Estimated by a model fitted to DFT

## K(110)/CuAl2(211)
ML-r2SCAN+rVV10 results
work of separation: 0.97 J m-2